Within ML-DFT (r2SCAN), thulium tantalate (space group C2/c) is found to have an electronic permittivity of 4.4.
Sc2Si2O7 (space group P21/c) was studied in ML-hybrid DFT (HSE06), where its electronic permittivity equals 3.2.
ScAsS3 (space group P21/m) was studied in ML-HSE06, on the structure from r²SCAN+rVV10, where its electronic permittivity in HSE06 equals 7.6.
Ba2Ga3SnGeN7 (space group P-3m1) was studied in ML-DFT (r2SCAN), where its electronic permittivity by r2SCAN equals 6.4.
Ba2Ti3S8 (space group C2/m) was studied in ML-hybrid DFT (HSE06), where its electronic permittivity equals 7.2.
Within ML-DFT (r2SCAN), Ba23CoGe8O40 (space group P2) is found to have an electronic permittivity by r2SCAN of 3.6.
HoEr3Ge4O14 (space group P-1) was studied in ML-DFT (r2SCAN), where its electronic permittivity by r2SCAN equals 3.8.
Within ML-DFT (r2SCAN), MgFe2O6 (space group P-31m) is found to have an electronic permittivity by r2SCAN of 9.
NaBiCdO4 (space group Imma) was studied in ML-DFT (r2SCAN), where its electronic permittivity equals 4.3.
barium orthosilicate (space group P21/m) was studied in ML-DFT (r2SCAN), where its electronic permittivity by r2SCAN equals 3.1.
Within ML-r²SCAN and r²SCAN+rVV10, SrVO3Cl (space group Pnma) is found to have an electronic permittivity of 3.9.
Be2GaPN4 (space group I-4) was studied in ML-DFT (r2SCAN), where its electronic permittivity equals 4.6.
Within ML-r²SCAN and r²SCAN+rVV10, TaC2O6 (space group Pbam) is found to have an electronic permittivity of 3.3.
Within ML-hybrid DFT (HSE06), B4O3N2 (space group C2/c) is found to have an electronic permittivity of 2.9.
BaLaGeTaO4N2 (space group P21) was studied in ML-hybrid DFT (HSE06), where its electronic permittivity equals 4.9.
Within ML-DFT (r2SCAN), alpha-neodymium metaborate is found to have an electronic permittivity by r2SCAN of 3.1.
Zn2LuH3O2 (space group Cccm) was studied in ML-DFT (r2SCAN), where its electronic permittivity by r2SCAN equals 4.1.
Ti4CdPbO10 (space group R-3) was studied in ML-HSE06, on the structure from r²SCANh, where its electronic permittivity in HSE06 equals 5.3.
Sr3SnS4 (space group P4/mmm) was studied in ML-hybrid DFT (HSE06), where its electronic permittivity equals 7.5.
MgRaF4 (space group P4/nmm) was studied in ML-hybrid DFT (HSE06), where its electronic permittivity equals 2.3.
Rb3Sc3Te2Se4 (space group P-3m1) was studied in ML-DFT (r2SCAN), where its electronic permittivity by r2SCAN equals 6.5.
NaInGeO4 (space group Pmc21) was studied in ML-DFT (r2SCAN), where its electronic permittivity by r2SCAN equals 3.4.
Sr7Mn2WO14 (space group Cm) was studied in ML-DFT (r2SCAN), where its electronic permittivity by r2SCAN equals 4.6.
magnesium bromide (space group P-3m1) was studied in ML-r²SCAN and r²SCAN+rVV10, where its electronic permittivity equals 3.2.